Estimates, from a fitted model

# ML-estimated volume per atom [Å³]; ML-estimated incompressibility [GPa]; ML-estimated shear modulus G [GPa]
BaTl1.84Zn0.16Hg2 = 29 34.8 12.7
BPd3N2 = 11.3 182 48.0
K14Fe4Te13 = 38 14.9 6.7
Sr3Ti3Y2O12 = 12.7 152 90
hafnium zirconium molybdenum oxide Hf<sub>0.2</sub>Zr<sub>0.8</sub>Mo<sub>2</sub>O<sub>8</sub> = 16.2 67 32.2
barium terbium manganese phosphide Ba<sub>5</sub>TbMn<sub>2</sub>P<sub>6</sub> = 28 46.6 28.5
VN<sub>3</sub>O<sub>7</sub> = 13.6 14.0 10.6
RbBeH<sub>5</sub>O<sub>2</sub>F<sub>4</sub> = 11.2 18.9 10.6